# A fitted model's guesses for materials that may not exist

With ML-r²SCAN+rVV10, we obtain for Pd₂Si(11−21) (Fe2P type) covered by Sr(001) (remark: this method failed a lab check) a work of interfacial separation per unit area of 2.05 J/m^2.

Calculations on Pnnm CaCl2(110) on I4mm Pb2ZrTiO6(110) [perovskite (100)] with ML-r²SCAN+rVV10 with HSE06 band edges yield a valence band offset ΔE_v (positive if lower in Pb₂ZrTiO₆) of -0.97 eV.

With an ML model of the study of adsorption in HSE06+D4 (starting from r²SCAN's structures), we obtain for a Ta₆C₅(131) slab (space group C2/m, No. 12) an oxygen adsorption energy E_ads at the HSE06-D4 level of -1.39 eV.

Calculations on the (111) surface of CoNi7 (space group Fm-3m) with an ML model of the study of adsorption in HSE06 (starting from r²SCAN's structures) yield an E_ads of CO (HSE06) of -1.76 eV.

Calculations on an isolated Mn solute atom in elemental antimony (space group R-3m, No. 166) with ML-r²SCAN+rVV10 yield an enthalpy of dissolution of the solute from its elemental form of 0.63 eV.

Calculations on a-(SiO₂)₀.₈₃(Al₂O₃)₀.₀₈₈(La₂O₃)₀.₀₈₂ with ML-r²SCAN with HSE06's shift (remark: a learned potential made the glass; this method failed a lab check) yield an estimated Tauc bandgap E_g of 6.65 eV.

With ML-r²SCAN+rVV10 with HSE06 band edges, we obtain for Ta₂Se₃(10-1) (P2₁/m) on a GeTe(11-20) (R3m) substrate (remark: this method failed a lab check) an electron Schottky barrier of 0.58 eV.

Calculations on monolayer GaSe contacted by Td-MoTe₂ with ML-r²SCAN+rVV10 yield a work of adhesion W_adh for rigid separation of 0.23 J/m^2.